Estimates, from a fitted model

So the ML-estimated Debye characteristic temperature of Rh₃S₂Sc₂ is 316 K.